Q: What does ML-r²SCAN+U and HSE06 give for triclinic SrNi2Pb2O7 (P1)?
A: The static permittivity is 18.